Learned estimates of DFT results for possibly hypothetical materials.

ML-r2SCAN+rVV10 run on tetragonal La2O2Te(102)/tetragonal Hg2GeSe4(001) interface finished: minimum interfacial distance = 2.34 Å
ML-r2SCAN+rVV10 run on I4/mmm Pt2Si(112) on Imm2 Cu2SnTe3(010) finished: minimum interfacial distance = 2.45 Å
ML-r2SCAN+rVV10 run on I4/mcm Fe2B(101) on R-3m Bi(0001) finished: minimum interfacial distance = 2.55 Å
ML-r2SCAN+rVV10 run on tetragonal ThOTe(001)/rhombohedral KYS2(10-11) interface finished: minimum interfacial distance = 3.24 Å
ML-r2SCAN+rVV10 run on rock-salt ErAs(100)/hexagonal MoTe2(0001) interface finished: minimum interfacial distance = 3.45 Å
ML-r2SCAN+rVV10 run on delafossite PtCoO2(0001)/stannite Cu2CdGeTe4(001) interface finished: minimum interfacial distance = 2.47 Å
ML-r2SCAN+rVV10 run on Pnma InSbS3(001) on I4/mmm Ba4As2O(001) finished: minimum interfacial distance = 2.72 Å
ML-r2SCAN+rVV10 run on L10 MnPt(101)/perovskite SmScO3(001) interface finished: minimum interfacial distance = 1.96 Å
ML-r2SCAN+rVV10 run on cubic RuSi(110)/α-CdP2(110) interface, lattice match 2 finished: minimum interfacial distance = 2.26 Å
ML-r2SCAN+rVV10 run on Fm-3m PbF2(111) on P4/nmm WO3(001) finished: minimum interfacial distance = 2.52 Å
ML-r2SCAN+rVV10 run on trigonal MgCl2(0001)/cubic Ag3PO4(110) interface finished: minimum interfacial distance = 2.84 Å
ML-r2SCAN+rVV10 run on body-centered tetragonal In(101)/cubic GaSb(100) interface finished: minimum interfacial distance = 2.77 Å